Machine-learning estimates (not calculations).

According to ML-r2SCAN+rVV10, monoclinic BaCaMgCdSe<sub>4</sub> (P2/c, no. 13) (evaluated at temperature T = 300 K) has a frequency at 90% cumulative lattice thermal conductivity of 125 cm⁻¹.

According to ML-r2SCAN+U and HSE06, triclinic V<sub>6</sub>H<sub>3</sub>Pd<sub>2</sub>O<sub>12</sub>F<sub>2</sub> (P1, no. 1) has a longitudinal e<sub>max</sub> of 0.7 C m⁻².